Within ML-r2SCAN meta-GGA, Cu1 O3 Sr1 (space group No. 167) is found to have a phonon free energy at 1000 K of -276 meV/atom.
Within ML-r2SCAN meta-GGA, Au3 Bi4 Mg2 Pb1 Rb3 (space group No. 164) is found to have a phonon free energy at 1000 K of -590 meV/atom.